These calculated values have been blurred a little, so none is exact

compound	space group	system	method	remark	result
YOF	R-3m	gold migration by the interstitial mechanism, rhombohedral, charge +1	approximate HSE06	-	diffusion barrier (within the (0 0 1) plane) 1.68 eV
rock-salt TiC	-	Ga_Ti bound to a nearest-neighbour Ti vacancy	approximate r2SCAN	The search reached its limit of time before it had tried every likely hop, so a lower path is likelier than usual; In r2SCAN the search met a form with two or more host atoms on other elements' sites, 3.9 eV under the path's top; The C atoms round a vacancy of Ti can bond to each other in many ways, of which a search meets only some	diffusion barrier (in all three dimensions) 6.99 eV
ZrO2	P21/c	Ca in interstitial configuration in the +2 charge state, monoclinic	approximate r2SCAN	-	migration barrier (within the (-1 0 2) plane) 2.4 eV
GaAs	F-43m	P migration by the vacancy mechanism, zinc-blende, on As's site, paired with a vacancy of As, charge -1	approximate r2SCAN	-	diffusion barrier (in all three dimensions) 1.88 eV